Machine-learning estimates, not calculations

* 3C-silicon carbide (F-43m, no. 216), silicon-vacancy-assisted migration of silicon-site tungsten, q=0: surrogate DFT (r2SCAN) migration barrier 4.67 eV
* cubic yttrium oxide, cadmium-nitrogen pair (Cd_Y–N_O): surrogate hybrid DFT (HSE06) (remark: shallow levels aren't counted) charge-state transition level (3+/4+) referenced to the VBM 0.13 eV
* diamond-cubic Ge (Fd-3m), In on Ge's site next to Mg on Ge's site: estimated hybrid DFT (HSE06) complex binding energy (In_Ge′ + Mg_Ge′′ + 3 h⁺ ⇌ (In_Ge–Mg_Ge)^{×}, isolated defects minus complex) 0.11 eV
* α-quartz silica (P3_221, no. 154), bromine-germanium pair (Br_O–Ge_Si): ML-predicted hybrid DFT (HSE06) (remark: shallow levels aren't counted) charge-state transition level (1-/0) under the CBM 2.26 eV
* monoclinic HfO2 (P21/c), interstitial Cu next to interstitial K: surrogate hybrid DFT (HSE06) (remark: shallow levels aren't counted) charge-state transition level (0/2+) referenced to the VBM 4.53 eV
* silicon, chromium-lithium pair (Cr_i–Li_i): ML-hybrid DFT (HSE06) complex binding energy (neutral pair from neutral constituents, isolated defects minus complex) 0.34 eV
* tetragonal strontium titanate, lanthanum-silicon pair (La_Ti–Si_Ti): ML-predicted hybrid DFT (HSE06) (remark: shallow levels aren't counted) charge-state transition level (1-/0) referenced to the VBM 0.73 eV
* aluminum nitride, iron-scandium pair (Fe_Al–Sc_Al): ML-estimated hybrid DFT (HSE06) complex binding energy (Fe_Al^{×} + Sc_Al^{×} ⇌ (Fe_Al–Sc_Al)^{×}, isolated defects minus complex) 0.05 eV
* bixbyite In2O3 (Ia-3), Be on In's site next to Ca on In's site: ML-hybrid DFT (HSE06) (remark: shallow levels aren't counted) charge-state transition level (0/1+) under the CBM 1.85 eV
* SnO2 (P42/mnm), K migration by the interstitial mechanism, rutile, charge +1: estimated DFT (r2SCAN) migration barrier 0.42 eV
* corundum (alumina), iron-nitrogen pair (Fe_Al–N_O): ML-estimated hybrid DFT (HSE06) complex binding energy (Fe_Al′′ + N_O′ ⇌ (Fe_Al–N_O)′′′, isolated defects minus complex) -1.04 eV
* ordered zinc blende SiGe (F-43m, no. 216), interstitial chromium (Cr_i) diffusion, q=+3: surrogate hybrid DFT (HSE06) migration barrier 1.34 eV
* calcium fluoride (Fm-3m, no. 225), yttrium-zirconium pair (Y_Ca–Zr_Ca): estimated hybrid DFT (HSE06) (remark: shallow levels aren't counted) charge-state transition level (2-/1-) referenced to the VBM 8.9 eV
* cadmium telluride, bromine-silicon pair (Br_Te–Si_Cd): ML-estimated hybrid DFT (HSE06) (remark: shallow levels aren't counted) charge-state transition level (1+/3+) referenced to the VBM 0.71 eV
* gallium arsenide, lithium-sodium pair (Li_i–Na_i): ML-predicted hybrid DFT (HSE06) (remark: shallow levels aren't counted) charge-state transition level (0/2+) referenced to the VBM 1.24 eV
* GaSb (F-43m), C migration by the interstitial mechanism, zinc-blende, charge -2: ML-DFT (r2SCAN) migration barrier 0.78 eV